Estimates for ideal, clean interfaces

Formula  Functional  Remark  Work of separation W$_{sep}$ [J/m²]
cubic BN(110)/SrSb$_{2}$O$_{6}$(10-11)  estimated r2SCAN+rVV10  -  1.89
P6/mmm ZrB2(0001) on Cmcm ZrSi2(021)  estimated r2SCAN+rVV10  -  3.92
Cmcm YGe3(001) on P4/mbm YB4(100)  estimated r2SCAN+rVV10  -  2.36
YMg(111)/Hf$_{2}$S(0001)  estimated r2SCAN+rVV10  -  2.68
KSmS$_{2}$(10-14)/Si(100)  estimated r2SCAN+rVV10  -  0.95
Ta(110)/BaNb$_{4}$O$_{6}$(100)  estimated r2SCAN+rVV10  -  3.55
I4/mmm NbPd3(001) on I4/mcm AgAuF4(100)  estimated r2SCAN+rVV10  this method failed a lab check: work of separation  4.04
IrAs$_{3}$(110)/AlSb(110)  estimated r2SCAN+rVV10  -  1.73
SrAg$_{5}$(0001)/Nb$_{2}$AlC(0001)  estimated r2SCAN+rVV10  -  3.11
NbP(103)/Pt(100)  estimated r2SCAN+rVV10  -  4.15
YNi$_{2}$(110)/Nb$_{3}$Si(110)  estimated r2SCAN+rVV10  -  4.28
InSe(0001) [P6$_{3}$/mmc]/Ba$_{2}$SnO$_{4}$(001)  estimated r2SCAN+rVV10  -  0.32
Cu(111)/cubic BN(111)B  estimated r2SCAN+rVV10  this method failed a lab check: work of separation  2.12
CaPtO$_{3}$(110)/rhombohedral LaAlO$_{3}$(10-14)  estimated r2SCAN+rVV10  -  3.75
SrPd₂(111) on top of BaNiO₃(101̄0)  estimated r2SCAN+rVV10  this method failed a lab check: work of separation  2.03
P63/mmc Mg(10-11) on P63/mmc CuS(0001)  estimated r2SCAN+rVV10  -  1.76